Estimates, from a fitted model

# ML-estimated band gap E_g [eV]; ML-estimated Knoop hardness [HV]
SrSe0.97S0.03 is 3.9, 160
TiGeFe2 (Fm-3m) is 0.37, 900
Cd0.21Mg0.79Te is 2.8, 110
HoFe0.4Cr0.6O3 (Pnma) is 2.0, 1200
Na2GeS3 is 3.2, 150
Al0.41In0.05Ga0.378Fe0.162N is 2.9, 1300
KBiW0.1Cr1.9O8 is 2.0, 310
Se1.15Sb0.07Te1.85Bi1.93 is 0.26, 100
SmC5.6S0.4N9 is 3.5, 380
CdGeS (P21/c) is 1.3, 210
Cs0.19Rb0.81I is 5.7, 13
Sb2Se0.69S2.31 (Pnma) is 1.5, 90
ZnGeO3 is 4.7, 1000
Ge0.166Sn0.664V0.155S2 is 1.8, 210
In0.91Sn0.09Te is 0.69, 130
C4Pb is 1.7, 1600
Ag2BeGeS4 is 2.9, 330
CsLuMo2O8 is 3.9, 360
Li2Hg0.6Cd0.4SnS4 is 2.5, 190
KI3 is 1.7, 35
Rb2KScI6 is 2.8, 73
Na3Er0.75Al0.25Se3 is 2.8, 130
F4HfI2K2 is 3.8, 150
LaScTi2O7 (P21/c) is 3.5, 770
Ba2Y7AlTe14 is 1.1, 240
YCdO3 is 3.5, 625
Na6V2Cd2Br2O9 is 3.4, 250
K2.55Rb0.45FeSe3 is 1.4, 100
Cu2ZnSn0.17Ge0.83S4 (I-4) is 2.0, 400
K11Zn2P5 is 1.4, 120
KCu3Sn2O6 is 2.1, 490
ReO0.6S2.4 is 1.1, 505